Surrogate-model predictions

1. PbTe (100)/CaZnF4 (001) junction: estimated r2SCAN+rVV10 work of separation per unit area 0.32 J/m²
2. Pbcn FeAl3Si2(001) on P63/mmc Er(0001): estimated r2SCAN+rVV10 work of separation per unit area 3.23 J/m²
3. ThN (100)/AlF3 (01-12) junction: estimated r2SCAN+rVV10 (remark: this method failed a lab check: work of separation) work of separation per unit area 1 J/m²
4. Pt3Ge2 (100)/Sb2Te (0001) junction: estimated r2SCAN+rVV10 work of separation per unit area 1.61 J/m²
5. TaB2 (10-11)/Ti3Al (20-21) junction: estimated r2SCAN+rVV10 work of separation per unit area 3.88 J/m²
6. PbZrO3 (011)/Sr3P4 (010) junction: estimated r2SCAN+rVV10 work of separation per unit area 0.91 J/m²
7. CoCr2O4 (111)/Cu2O (111) junction: estimated r2SCAN+rVV10 work of separation per unit area 1.37 J/m²
8. Ru2Si (010)/LuVO4 (110) junction: estimated r2SCAN+rVV10 (remark: this method failed a lab check: work of separation) work of separation per unit area 1.09 J/m²
9. BaCl2 (001)/TlAgTe (100) junction: estimated r2SCAN+rVV10 work of separation per unit area 0.52 J/m²
10. CuPN2 (110)/CuAlS2 (101) junction: estimated r2SCAN+rVV10 work of separation per unit area 1.15 J/m²
11. NiAl (110)/Cu2CdSnS4 (001) junction: estimated r2SCAN+rVV10 (remark: this method failed a lab check: work of separation) work of separation per unit area 0.98 J/m²
12. La2SiO5 (−101) covered by Zr (0001): estimated r2SCAN+rVV10 (remark: this method failed a lab check: a work of adhesion's change between two substrates) interface separation energy 1.65 J/m²
13. CoSn2 (101)/Ti4O5 (101) junction: estimated r2SCAN+rVV10 work of separation per unit area 2.58 J/m²
14. ZrPtGe (101)/VB2 (10-11) junction: estimated r2SCAN+rVV10 work of separation per unit area 2.83 J/m²
15. LiPb (11-20)/PbF2 (111) junction: estimated r2SCAN+rVV10 (remark: this method failed a lab check: work of separation) work of separation per unit area 0.82 J/m²
16. P-6m2 TaN(11-20) on C2/c BiO2(100): estimated r2SCAN+rVV10 (remark: this method failed a lab check: work of separation) work of separation per unit area 5.08 J/m²
17. P63/mmc Hf(0001) on Pmmn TaNi3(001): estimated r2SCAN+rVV10 work of separation per unit area 4.83 J/m²
18. V (110)/Gd3NbO7 (010) junction: estimated r2SCAN+rVV10 (remark: this method failed a lab check: work of separation) work of separation per unit area 1.63 J/m²
19. P42/mnm RuIn3(001) on Pnna GeAsSe(001): estimated r2SCAN+rVV10 work of separation per unit area 0.56 J/m²
20. NdMg2 (110)/MnPt (001) junction: estimated r2SCAN+rVV10 work of separation per unit area 2.9 J/m²
21. Ce(111) on Al-ended Ti2AlN(0001) (211 MAX structure): estimated r2SCAN+rVV10 (remark: this method has passed no lab check, and failed one on pairs that react) interface separation energy 2.53 J/m²
22. Nd (0001)/NbBO4 (100) junction: estimated r2SCAN+rVV10 (remark: this method failed a lab check: work of separation) work of separation per unit area 2.55 J/m²
23. TiAl3 (001)/K (100) junction: estimated r2SCAN+rVV10 work of separation per unit area 0.89 J/m²
24. AgMg(110) on MgAl2O4(001) (spinel structure): estimated r2SCAN+rVV10 (remark: this method failed a lab check: a work of adhesion's change between two substrates) interface separation energy 0.53 J/m²
25. CdCl2 (0001)/BaTe3 (100) junction: estimated r2SCAN+rVV10 work of separation per unit area 0.15 J/m²
26. CaMg2N2 (10-11)/triclinic HfZrO4 (101) [baddeleyite (-101)] junction: estimated r2SCAN+rVV10 work of separation per unit area 1.72 J/m²
27. P63/mmc Sr(10-11) on I4mm Pb2ZrTiO6(110) [perovskite (100)]: estimated r2SCAN+rVV10 (remark: this method failed a lab check: work of separation) work of separation per unit area 2.06 J/m²
28. LiPd (0001)/PtSn2 (110) junction: estimated r2SCAN+rVV10 work of separation per unit area 2.14 J/m²
29. Ta2C (0001)/ScGe (010) junction: estimated r2SCAN+rVV10 work of separation per unit area 3.34 J/m²
30. Pd5B2 (100)/MgPdF6 (0001) junction: estimated r2SCAN+rVV10 (remark: this method failed a lab check: work of separation) work of separation per unit area 2.2 J/m²
31. Pmc21 ScAlN2(100) [wurtzite (11-20)] on P-31m PbSb2O6(10-11): estimated r2SCAN+rVV10 work of separation per unit area 1.76 J/m²
32. R-3m RbLaO2(0001) on Fm-3m Na2S(110): estimated r2SCAN+rVV10 work of separation per unit area 0.18 J/m²